Within ML-r2SCAN, the iridium sulfide IrS6 (Pm-3m) is found to have a room-temperature resistivity of 53 μΩ·cm. Within ML-r2SCAN, the aluminum chromium nickel boride Al2Cr7NiB14 (C2/m) is found to have a room-temperature resistivity of 45.5 μΩ·cm. Zr10FeCo (P4/mmm) was studied in ML-r2SCAN, where its room-temperature resistivity equals 66 μΩ·cm. Within ML-r2SCAN, the magnesium hafnium nitride MgHf5N6 (C2/m) is found to have a room-temperature resistivity of 21.7 μΩ·cm. Within ML-r2SCAN, La7C2Bi3 (Cmmm) is found to have a room-temperature resistivity of 116 μΩ·cm. Within ML-PBEsol + SOC, V4Cu2Pd8PbSe9 (I-4) is found to have a room-temperature resistivity of 167 μΩ·cm. Within ML-r2SCAN, the niobium phosphide NbP (I4_1md) is found to have a room-temperature resistivity of 27.4 μΩ·cm. Within ML-r2SCAN, the hafnium mercury lead nitride Hf2HgPbN (P3m1) is found to have a room-temperature resistivity of 29.8 μΩ·cm. CoZn2 (Immm) was studied in ML-PBEsol, where its room-temperature resistivity equals 15.5 μΩ·cm. Within ML-r2SCAN, Ca6LaAg3Bi4Pt2 (P6_3/mmc) is found to have a room-temperature resistivity of 63 μΩ·cm. Zn2Ge2Mo2Pd9Rh9 (C2/m) was studied in ML-PBEsol + SOC, where its room-temperature resistivity equals 48 μΩ·cm. Within ML-PBEsol, the Mg-Al compound MgAl (Pm-3m) is found to have a room-temperature resistivity of 4.6 μΩ·cm.